tetragonal In(101) on top of orthorhombic SrZnO<sub>2</sub>(100), fit 2; ML-r²SCAN+rVV10 (remark: this method failed a lab check); work of separation: 1.0 J m-2
Ti3Au on AlN(000-1); ML-r²SCAN with HSE06 band edges (remark: this method failed a lab check); Schottky barrier to the conduction band: 1.3 eV
amorphous germanium-silicon-arsenic-selenium (11 at.% Ge, 13 at.% Si, 35 at.% As and 41 at.% Se); ML-r²SCAN+D3 (remark: a learned potential made the glass); formation energy per atom (ΔE<sub>f</sub>): -0.1 eV/atom
PdPt2Ga2 (space group R-3m); ML-r²SCAN; formation energy: -0.6 eV/atom
Sc<sub>2</sub>Si (space group I4/mcm, No. 140), (103)-oriented surface; ML-r²SCAN+rVV10; vacuum work function: 3.3 eV
PdGa (space group Pnma), (101) surface; ML-RPBE; surface energy per unit area: 0.9 J m-2
V<sub>2</sub>C/6H-SiC(000-1) Schottky junction; ML-r²SCAN; energy per unit interface area: 2.7 J m-2
Ti3VIr2 (space group Cmmm); ML-r²SCAN; Drude plasma frequency: 3.2 eV